formula & symmetry & case & functional & remark & result \\
\hline
NaGdGe28Te6Se24 & P1 & - & ML-r²SCAN & - & electron effective mass m* 0.43 mₑ \\
rubidium tungstate (Rb2WO4) & C2/m & barium incorporated on the rubidium sublattice, in the growth that favours it most & ML-r2SCAN with HSE06 band edges & further charges may be stable & formation energy with the Fermi level at midgap -0.91 eV \\
amorphous (SiO2)0.625(Al2O3)0.136(TiO2)0.239 & - & - & ML-r²SCAN & a learned potential made the glass & ε_s 6.33 \\
Zr4AuZn intermetallic & P4/mmm & - & ML-r²SCAN & - & formation energy -0.33 eV per atom \\
orthorhombic YCrO3 (110)/tetragonal SnO2 (100) stack & - & - & ML-r2SCAN+rVV10 & this method failed a lab check & work per unit area to separate the interface into two free surfaces 2.38 J m⁻² \\
MoTe3O12 & P-1 & (001) surface & an ML model of the study of adsorption in HSE06 (starting from r2SCAN's structures) & - & HSE06 adsorption energy of O 3.25 eV \\
barium manganese oxide BaMn2O4 & Pbcm & - & ML-HSE06 & - & electronic contribution to the dielectric constant 4.32 \\
Fm-3m Ag(110) on P-3m1 Sb2Te(0001), fit 2 & - & - & ML-r2SCAN+rVV10 & this method failed a lab check & work per unit area to separate the interface into two free surfaces 1.04 J m⁻² \\
amorphous Si0.74Zr0.15Nb0.07Ba0.04O1.552N0.296 & - & - & ML-r2SCAN with HSE06's shift & a learned potential made the glass; this method failed a lab check & predicted Tauc gap 4.23 eV \\
Na3UNp2N6 & C2/m & (001) surface & ML-r2SCAN+rVV10 & - & E_vac − E_VBM 1.65 eV \\
Ni5As12Ir4Rh15 & P42/mmc & - & ML-r²SCAN & - & plasma energy ħω_p 2.73 eV \\
SrScAl2 intermetallic & P4/mmm & - & ML-r²SCAN & - & plasma energy ħω_p 4.03 eV \\
Ho3GaGe2Ir3 & P4/mmm & (001) surface & ML-RPBE & - & O adsorption energy (RPBE) -1.51 eV \\
scandium titanium germanide ScTi2Ge3 & Pnma & (001) face & ML-r²SCAN & - & surface energy σ 1.30 J m⁻² \\
HfSn on top of Ge (111) & - & - & ML-r2SCAN with HSE06 band edges & this method failed a lab check & electron barrier height 0.48 eV \\
Rb2Ba(SeO4)2 & R-3m & (0001) surface & ML-r²SCAN & - & E_vac − E_VBM 5.40 eV \\